Surrogate-model predictions

Calculations on As on Ga's site next to interstitial F in β-Ga2O3 with estimated HSE06 yield an association energy for As_Ga(+2) + F_i(0) → As_Ga–F_i(+2) of -0.03 eV.
With estimated HSE06, we obtain for silver substituting for germanium next to nitrogen replacing a germanium atom in zinc-blende SiGe (an ordered alloy) a binding energy (attraction positive) for Ag_Ge(-1) + N_Ge(-1) → Ag_Ge–N_Ge(-2) of 0.8 eV.